Machine-learning estimates, not calculations

surrogate HSE06 predicts that a complex of In on the Mo sublattice and the Mo monovacancy at nearest-neighbour separation in 2H-MoS2 has a binding energy (positive if they attract) (In_Mo(-1) + v_Mo(0) + h⁺ → In_Mo–v_Mo(0)) of 1.02 eV.
ML-predicted HSE06 predicts that the B_Ga-Fe_i pair in hexagonal GaN has a fixed-charge binding energy for B_Ga(0) + Fe_i(+3) → B_Ga–Fe_i(+3) of 1.28 eV.
ML-predicted HSE06 predicts that the Hf_Si-P_O pair in alpha-quartz SiO2 (space group P3221) has a neutral binding energy of 0.28 eV.
ML-predicted HSE06 predicts that a complex of As replacing a Hf atom and a vacancy on the O site in monoclinic HfO2 (space group P21/c) has a binding energy (positive if they attract) (Fermi level at mid-gap) of 0.9 eV.
ML-HSE06 predicts that Ga at a site normally held by Zn paired with P substituting for Zn at nearest-neighbour distance in crystalline InGaZnO4, with Ga and Zn ordered in rows has a binding energy (positive if they attract) (Fermi level at the valence band's top) of -0.93 eV.
ML-estimated HSE06 predicts that the Sn_Al-Mn_i complex in alpha-Al2O3 has a Fermi-level-dependent binding energy at the valence band's top of -1.86 eV.
ML-HSE06 predicts that As on O's site next to Na on Zn's site in wurtzite ZnO (space group P63mc) has a binding energy of the +2 complex of 2.38 eV.
ML-estimated HSE06 gives tungsten at a gallium site beside a carbon atom occupying an antimony site in zinc-blende GaSb an energy released by the reaction C_Sb(-1) + W_Ga(0) → C_Sb–W_Ga(-1) of 0.23 eV.
ML-HSE06 gives Hf occupying one Zr site directly beside B at a site normally held by Zr in monoclinic ZrO2 a binding energy associated with B_Zr(-1) + Hf_Zr(0) → B_Zr–Hf_Zr(-1) of 0.05 eV.
ML-estimated HSE06 gives a single Mn atom replacing Sn paired with the N-on-O substitution at nearest-neighbour distance in rutile SnO2 (space group P42/mnm) a binding energy of the pair in charge state 0 of 0.29 eV.
ML-estimated HSE06 predicts that the Sn_Si-Ti_Si pair in β-Si3N4 (space group P63/m) has a charge-conserving binding energy for Sn_Si(-2) + Ti_Si(-1) → Sn_Si–Ti_Si(-3) of -0.58 eV.
estimated HSE06 gives Be on B's site next to Si on N's site in cubic BN a complex binding energy for total charge +1 of 1.88 eV.
ML-HSE06 gives chlorine at an oxygen site next to a potassium atom at an interstitial site in cuprite Cu2O a binding energy (positive if they attract) (Fermi level at mid-gap) of 0.14 eV.
ML-predicted HSE06 predicts that the Si_C-V_Si pair in 4H-SiC has a binding energy (positive if they attract) (Si_C(+1) + v_Si(0) → Si_C–v_Si(+1)) of 3.18 eV.
surrogate HSE06 predicts that a complex of substitutional Zn on the Te sublattice and Zr substituting for Zn in ZnTe (space group F-43m) has a charge-conserving binding energy for Zn_Te(+1) + Zr_Zn(+2) → Zn_Te–Zr_Zn(+3) of -0.38 eV.
surrogate HSE06 predicts that the O-on-P substitution adjacent to one Cl atom in an interstitial position in zinc-blende InP has a binding energy when E_F lies at the conduction band's bottom of 1.29 eV.